Properties predicted by machine learning for real and hypothetical materials (not calculations)

[ML-r2SCAN] Sr₂Ag₂Se₃ (space group C2/m), (201̄) surface plane, from the bulk band edges: VBM depth below vacuum = 4.6 eV
[ML-r2SCAN] Ba₂MgBe₁₂ZnIn₁₂ (space group Fm3̄c): ΔEf = 0.0 eV per atom
[ML-r2SCAN] LuBiO₃ (space group R3̄), temperature: 300: direction-averaged phonon thermal conductivity of the isotopically pure crystal at 300 K from the Boltzmann transport equation with r2SCAN = 4 W m⁻¹ K⁻¹
[ML-r²SCAN+rVV10] amorphous Ta69La22Zn9 oxide (remark: a learned potential made the glass): ΔEf = -3.1 eV per atom
[ML-r²SCAN+rVV10] Fe (110) bonded to B-type pentoxide-structured Ta₂O₅ (111) (remark: this method failed a lab check): work of separation (WoS) = 1.6 J/m2
[ML-r2SCAN] LiNdP4O12 (space group C2/c): B0 = 56 GPa
[ML-r²SCAN with HSE06 band edges] Ca₃Zn₂O₅ (space group Cmc2₁), oxygen vacancy (V_O) (remark: further charges may be stable): (0/+1) thermodynamic transition level above the valence band edge = 2.6 eV
[ML-r2SCAN] La₃BO₃N₂ (space group Pnma), (121) surface plane, from the bulk band edges: VBM depth below vacuum = 3.7 eV
[ML-RPBE] Mn₂Pt₃ (space group I4/mmm), (110) surface plane: adsorption energy of atomic carbon at the GGA-RPBE level = 2.6 eV
[an ML model of a learned potential] amorphous Al89Ta11 oxide: density (d) = 3.8 g/cm^3
[ML-HSE06] Rh2O3(II)-type diindium trioxide, chlorine at the oxygen position (Cl_O) (remark: further charges may be stable): (0/+1) thermodynamic transition level above the valence band edge = 2.5 eV
[ML-r2SCAN] amorphous HfO₂ with a crystalline W₃Hf metal gate (remark: a learned potential made the glass): unrelaxed W_sep = 3.6 J/m2
[ML-r2SCAN] Ba₃ZnGa (space group C2/m), gallium–zinc anti-site defect pair, charge: 0: swap energy ΔE_swap for two nearby atoms = 0.0 eV
[ML-HSE06+SOC] GaAsSb (Sb content 18.75%)/InP interface, strained to ZnS₀.₃₇₅Te₀.₆₂₅ (110) (remark: this method failed a lab check): CBM of InP relative to GaAs₀.₈₁₂₅Sb₀.₁₈₇₅ = 0.1 eV
[ML-r2SCAN] LiHgZn₂BS₅ (space group P1): optical dielectric constant calculated with r2SCAN = 5.8
[ML-HSE06] Al₇GaTe₃P₆ (space group P1̄), phosphorus vacancy (V_P) (remark: further charges may be stable): (0/+1) thermodynamic transition level above the valence band edge = 1.2 eV